Estimated by a model fitted to DFT

Mo migration by the interstitial mechanism in GaP in F-43m (zinc-blende, charge +2) was studied in surrogate r2SCAN, where its migration barrier equals 1.35 eV. Within ML-predicted r2SCAN, Nb_int(+5) in LaAlO3 (rhombohedral) is found to have a migration enthalpy of 3.19 eV. Within ML-predicted r2SCAN, Nb on the Y site paired with a Y vacancy in charge state -1 in rhombohedral YOF is found to have a kinetic barrier to long-range diffusion of 3.31 eV. Within estimated r2SCAN, Co_i [+2] in orthorhombic Si2N2O is found to have an energy barrier for diffusion (excluding formation) of 0.44 eV. Within ML-estimated r2SCAN, interstitial Co diffusion in BN in P63/mmc (hexagonal, charge +1) is found to have a rate-limiting migration barrier of 0.18 eV. Interstitial N diffusion in YF3 in Pnma (orthorhombic, charge +3) was studied in ML-predicted HSE06, where its migration barrier equals 1.04 eV. Within ML-estimated r2SCAN, diffusing Ge interstitials [+4] in BeO (wurtzite) is found to have a migration enthalpy of 2.64 eV. Within surrogate r2SCAN, migration of interstitial Mo in SnO2 in P42/mnm (rutile, charge +6) is found to have a migration energy of 1.31 eV. Within surrogate HSE06, Ga_i, q = -1 in ZrSiO4 (zircon-type) is found to have a migration barrier of 0.48 eV. Within ML-estimated HSE06, interstitial Mn atoms in charge state +4 in bixbyite In2O3 is found to have a migration barrier of 1.32 eV. Within surrogate r2SCAN, diffusing Ge interstitials in charge state +2 in HfSiO4 in I41/amd (zircon-type) is found to have a migration energy of 0.71 eV. Within ML-r2SCAN, F_Si–V_Si pair in C54 TiSi2 is found to have a migration barrier of 1.17 eV. Within estimated r2SCAN, Si migration by the vacancy mechanism in ZrN in Fm-3m (rock-salt, on N's site, paired with a vacancy of N) is found to have an energy barrier for diffusion (excluding formation) of 4.18 eV. Within ML-HSE06, Co atom at an interstitial site in charge state +3 in 3C-SiC is found to have a migration barrier of 3.53 eV. Within surrogate r2SCAN, Be atom at an interstitial site [+2] in CaF2 in Fm-3m (fluorite-type) is found to have a long-range migration barrier of 0.97 eV. Within surrogate HSE06, Sr_Ga bound to a nearest-neighbour Ga vacancy [-2] in zinc-blende GaSb is found to have an energy barrier for diffusion (excluding formation) of 2.1 eV. The La_Zn-V_Zn pair carrying total charge -1 in zinc-blende ZnSe was studied in estimated r2SCAN, where its migration energy equals 1.75 eV. Migration of interstitial chromium in Al2O3 in C2/m (θ-phase, charge +2) was studied in estimated r2SCAN, where its diffusion barrier equals 0.72 eV. Within ML-predicted HSE06, the La interstitial [+3] in ZnS (zinc-blende) is found to have a migration barrier of 1.5 eV. Cl_int(-1) in bulk 2H-WS2 was studied in ML-predicted r2SCAN, where its diffusion barrier equals 1 eV. F migration by the interstitial mechanism in SrTiO3 in I4/mcm (tetragonal, charge +1) was studied in ML-r2SCAN, where its migration barrier equals 1.68 eV. Within ML-r2SCAN, C-site Ba with an adjacent C vacancy in rock-salt TiC is found to have a kinetic barrier to long-range diffusion of 5 eV. Within estimated r2SCAN, the +2 state of Sn(i) in tetragonal ZrO2 is found to have a long-range migration barrier of 1.75 eV. Ga on the N site paired with a N vacancy in TiN in Fm-3m (rock-salt) was studied in surrogate r2SCAN, where its diffusion barrier equals 3.72 eV. Within ML-predicted HSE06, W_Ga + V_Ga complex in the -3 charge state in wurtzite GaN is found to have a migration barrier of 2.67 eV. Within surrogate HSE06, Ti(i) carrying total charge +1 in InP (zinc-blende) is found to have a diffusion barrier of 1.34 eV. Within estimated r2SCAN, the Cu_Ge-V_Ge pair carrying total charge -2 in germanium is found to have a hopping barrier for long-range diffusion of 0.81 eV. La migration by the vacancy mechanism in ZnO in P63mc (wurtzite, on Zn's site, paired with a vacancy of Zn, charge -1) was studied in ML-predicted r2SCAN, where its hopping barrier for long-range diffusion equals 1.58 eV. Within surrogate r2SCAN, the +2 state of interstitial Mn in TiO2 in P42/mnm (rutile) is found to have a rate-limiting migration barrier of 1.14 eV. Within ML-estimated HSE06, N migration by the interstitial mechanism in HfO2 in Pca21 (polar orthorhombic, charge +1) is found to have a long-range migration barrier of 1.4 eV. Within estimated r2SCAN, the Re_C–V_C complex with charge -1 in C in Fd-3m (diamond-cubic) is found to have a migration barrier of 7.64 eV. S migration by the vacancy mechanism in Y2O3 in Ia-3 (bixbyite, on O's site, paired with a vacancy of O, charge 0) was studied in ML-predicted r2SCAN, where its migration energy equals 2.79 eV.